Output of a DFT surrogate for possibly hypothetical materials (not simulated directly):

Compound; Symmetry; Case; Functional; Remark; Result
LiAsO3; R3c; interstitial O; ML-HSE06; further charges may be stable; transition level above valence band (0/-1) 3.14 eV
La2SiO5(100) covered by Th(100); -; -; ML-r2SCAN+rVV10 with HSE06 band edges; this method failed a lab check; electron barrier 1.37 eV
Sr2ScNbO6; C2/m, no. 12; (10-1) slab; ML-r2SCAN; -; ionization energy 5.97 eV
SbTa/a-HfSiO4 gate stack; -; -; ML-r2SCAN; a learned potential made the glass; unrelaxed work of separation 0.15 J/m²
a-SiO2/(Zr,Nd)O_x/a-HfO2 (Zr:Nd = 75:25 in the interlayer); -; -; ML-r2SCAN; "a learned potential made the glass; this method failed a lab check; the HfO2 is largely crystalline"; threshold shift -0.225 V
amorphous (Al2O3)0.48(Sc2O3)0.32(Ta2O5)0.2; -; -; an ML model of a learned potential; -; density 4.60 g/cm³
Sr3Co3TaHf2O14; P321, no. 150; -; ML-r2SCAN; -; electronic permittivity 4.46
Ga2GeSe4; I222, no. 23; -; ML-r2SCAN+rVV10; -; predicted band gap 1.42 eV
Ru12H20N2O6; P-1, no. 2; -; ML-r2SCAN+rVV10; -; bulk modulus 106 GPa
BaCuMgAlSe4; I-4; -; ML-r2SCAN+rVV10; -; static dielectric constant 10.8
Y3Ga8Sn9Mo3Au3; C2/m, no. 12; -; ML-r2SCAN; -; formation energy -0.29 eV per atom
BaHf0.5Ge0.5O3/BaSn0.5Ti0.5O3 on SrHf0.25Ti0.75O3(001); -; -; an ML model of a dielectric-dependent hybrid + spin-orbit coupling; this method failed a lab check; hole barrier from the first layer into the second -0.07 eV
Rb4BrCl3; Cmmm, no. 65; -; ML-r2SCAN+rVV10; -; hole mass 3.9 m_e
Ca3PdSi3; Imm2, no. 44; (031) slab; ML-r2SCAN; -; work function 3.19 eV
In12GaSn3; P4/mmm, no. 123; (113) slab; ML-RPBE; -; adsorption energy of Cl by RPBE -0.54 eV
amorphous Ge28Si12Se60; -; -; ML-r2SCAN+D3; a learned potential made the glass; formation energy -0.25 eV/atom
InAl7P8; F-43m, no. 216; pair of Al_In and In_Al antisite defects, charge: 0; ML-r2SCAN; -; energy to exchange two nearby atoms -0.22 eV
WRu6Si5; Cmmm, no. 65; (010) slab; an ML model of the study of adsorption in HSE06+D4 (starting from r2SCAN's structures); -; adsorption energy of F by HSE06+D4 -0.70 eV
bilayer CrPO3; -; -; ML-r2SCAN+rVV10; this method failed a lab check; work of separation 0.328 J/m²
Cd3BeSe4; I-42m, no. 121; -; ML-r2SCAN; -; mean linear thermal expansion at 300 K 6.3 ppm/K
Sr2Ni6P5; I4/mmm, no. 139; (110) slab; ML-PBEsol; -; surface energy 0.97 J/m²
YAl3(BO3)4; R32, no. 155; -; ML-r2SCAN; -; electron effective mass 3.5 electron masses
Ba8La8Ni7Pd8Ru; P4mm; -; ML-r2SCAN; -; predicted band gap 0.00 eV
RuAu4; P3121, no. 152; -; ML-r2SCAN; -; shear modulus 31.9 GPa
SrAgIn2Sn; I4mm, no. 107; -; ML-r2SCAN; -; shear modulus 21.1 GPa
amorphous Co22Ta22B56; -; -; ML-r2SCAN; "a learned potential made the glass; the modulus is about 15% above a fully relaxed glass's"; Young's modulus 262 GPa
InTi3S6; C2/m, no. 12; (001) slab; ML-r2SCAN+rVV10; -; surface energy 0.18 J/m²
TiY on amorphous ZrO2 with 2 O/nm² between them; -; -; ML-r2SCAN; "a learned potential made the glass; this method failed a lab check"; effective work function 3.50 eV
amorphous Ge45Sb14Se41; -; -; ML-r2SCAN+rVV10; a learned potential made the glass; formation energy -0.06 eV/atom
BiCrO3; R3c, no. 161; chromium self-interstitial, at the defect's most favorable μ limit; ML-r2SCAN with HSE06 band edges; further charges may be stable; formation energy with Fermi level in mid gap 3.62 eV
interface between Rh2P and ZnO(0001); -; -; ML-r2SCAN with HSE06 band edges; this method failed a lab check; electron barrier -0.32 eV
CaLuThB3N6; P-1, no. 2; (001) slab; ML-r2SCAN+rVV10; -; surface energy 1.46 J/m²